compound	method	remark	hole barrier [eV]
HfAl$_{3}$/α-Ga$_{2}$O$_{3}$(0001)	ML-r²SCAN with HSE06 band edges	this method failed a lab check	4.8
WB on c-BN(001)	ML-r²SCAN with HSE06 band edges	this method failed a lab check	2.8
V$_{2}$H/CdS(0001)	ML-r²SCAN with HSE06 band edges	this method failed a lab check	2.3
FeB$_{4}$/diamond(100)	ML-r²SCAN with HSE06 band edges	this method failed a lab check	0.9
Mo$_{3}$Os/H-terminated diamond(110)	ML-r²SCAN with HSE06 band edges	this method failed a lab check	0.5
YZn/In$_{2}$AsP(001)	ML-r²SCAN with HSE06 band edges	this method failed a lab check	1.1
OsB$_{2}$/InAlP$_{2}$(001)	ML-r²SCAN with HSE06 band edges	this method failed a lab check	1.2
Y/diamond(100)	ML-r²SCAN with HSE06 band edges	this method failed a lab check	1.1
NiGe/N-terminated diamond(100)	ML-r²SCAN with HSE06 band edges	this method failed a lab check	2.1
TaB/Si(100)	ML-r²SCAN with HSE06 band edges	this method failed a lab check	0.6
ZrRuSi/AlN(10$\bar{1}$0)	ML-r²SCAN with HSE06 band edges	this method failed a lab check	3.0
Mg/6H-SiC(0001)	ML-r²SCAN with HSE06 band edges	this method failed a lab check	2.0
SrSi/O-terminated diamond(111)	ML-r²SCAN with HSE06 band edges	this method failed a lab check	1.7
IrSn$_{2}$/CdSe(10$\bar{1}$0)	ML-r²SCAN with HSE06 band edges	this method failed a lab check	1.4
MoIr$_{3}$/β-Ga$_{2}$O$_{3}$(100)	ML-r²SCAN with HSE06 band edges	this method failed a lab check	3.6
YB$_{12}$/O-terminated diamond(100)	ML-r²SCAN with HSE06 band edges	this method failed a lab check	2.1
TiPt$_{8}$/H-terminated diamond(111)	ML-r²SCAN with HSE06 band edges	this method failed a lab check	0.6
HfAl$_{3}$/F-terminated diamond(111)	ML-r²SCAN with HSE06 band edges	this method failed a lab check	4.7
WB/4H-SiC(000$\bar{1}$)	ML-r²SCAN with HSE06 band edges	this method failed a lab check	1.9
ScCo$_{2}$/InGaAs$_{2}$(001)	ML-r²SCAN with HSE06 band edges	this method failed a lab check	0.8
TiSb/InGaAs$_{2}$(110)	ML-r²SCAN with HSE06 band edges	this method failed a lab check	0.7
Zr$_{2}$Cu/diamond(111)	ML-r²SCAN with HSE06 band edges	this method failed a lab check	1.3
VNi$_{3}$/Ge(100)	ML-r²SCAN with HSE06 band edges	this method failed a lab check	0.1
YPd$_{3}$/SiGe(100)	ML-r²SCAN with HSE06 band edges	this method failed a lab check	0.4
SrSi/GaAs(100)	ML-r²SCAN with HSE06 band edges	this method failed a lab check	0.8
ScCu on ZnTe(110)	ML-r²SCAN with HSE06 band edges	this method failed a lab check	1.2
YSn3 on Ge(111)	ML-r²SCAN with HSE06 band edges	this method failed a lab check	0.2
Nb$_{3}$Ir/AlGaAs$_{2}$(001)	ML-r²SCAN with HSE06 band edges	this method failed a lab check	0.9
Au2Ga on AlN(000-1)	ML-r²SCAN with HSE06 band edges	this method failed a lab check	2.5
Zr5Te4 on CdSe(0001)	ML-r²SCAN with HSE06 band edges	this method failed a lab check	1.8
YPt$_{3}$/6H-SiC(000$\bar{1}$)	ML-r²SCAN with HSE06 band edges	this method failed a lab check	2.0
Sm/AlN(0001)	ML-r²SCAN with HSE06 band edges	this method failed a lab check; 4f levels left out	3.4